Estimates, from a fitted model

For each compound: ML-estimated elastic stiffness c_11 [gigapascals]; ML-estimated temperature of fusion [K]
Lu0.765Pr0.135Fe6Sn6: 190, 1400
Os0.5Fe0.5 [P63/mmc]: 500, 2300
Zn0.96Al0.04: 140, 730
Ce0.08Er0.92: 75, 1600
Br3Cd7: 50, 640
MgSb2Se4: 49, 910
BeCs3Cl5: 25, 790
TiW2O8 [P213]: 150, 1600
Tl6KSI5: 26, 680
SrClBr: 62, 1000
Rh2PrCO2: 260, 1700
Rh5Y2: 230, 1900
ReC6: 686, 2300
Tl10AlTa3Se14: 36, 900
Ca2.99Mg0.01Fe1.73Al0.27Si3O12: 280, 1800
Al5As3: 120, 1200
CsZnF3: 80, 990
Nb0.3Mo0.7 [Im-3m]: 400, 2600
Pb2RbF5: 58, 930
NiLi2H2: 100, 910
Fe0.79Ni0.21: 170, 1500
Fe2.925Ba0.0008Sr0.0802Mg0.069V1.9Si3O12: 270, 1600
Y4PtGa2.52Fe9.48: 160, 1400